Estimated by a model fitted to DFT

| Formula | Symmetry | Case | Method | Remark | E(+1/0) − E_VBM [eV] |
|---|---|---|---|---|---|
| HfO2 | Pca21 | interstitial Li directly beside In on the Hf sublattice | surrogate HSE06 | shallow levels aren't counted | 0.44 |